InLaO3 (#14) / ML-HSE06 / estimated band gap: 4.11 eV
Rh3AlNa4S8 (#166) / ML-HSE06 / estimated band gap: 2.19 eV
NbNdBa2Si4O14 (#141) / ML-HSE06 (remark: 4f levels left out) / estimated band gap: 5.29 eV
Na2Te (#139) / ML-HSE06 / estimated band gap: 2.65 eV
CdZrO3 (Pnma) / ML-HSE06 / estimated band gap: 4.14 eV
EuSiGe2O7 (#5) / ML-HSE06 / estimated band gap: 1.52 eV
Sm2O2CN2 (#4) / ML-HSE06 (remark: 4f levels left out) / estimated band gap: 4.99 eV
Zn3PrP3 (#194) / ML-HSE06 (remark: 4f levels left out) / estimated band gap: 0.59 eV
VPt2As2 (P21/c) / ML-HSE06 / estimated band gap: 0.00 eV
Mn10Na4Rb9Br35 (#139) / ML-HSE06 / estimated band gap: 0.10 eV
WBa2SrN4 (#31) / ML-HSE06 / estimated band gap: 2.79 eV
Se48S7 (#5) / ML-HSE06 / estimated band gap: 1.88 eV
Na2H2P2O7·6H2O (#15) / ML-HSE06 / estimated band gap: 7.26 eV
TaHfAlO6 (#60) / ML-DD-RSH-CAM with spin-orbit coupling / estimated band gap: 6.44 eV
IrBi2Sc3O10 (#148) / ML-HSE06 / estimated band gap: 1.28 eV
ZnCdSb4 (#22) / ML-HSE06 / estimated band gap: 0.66 eV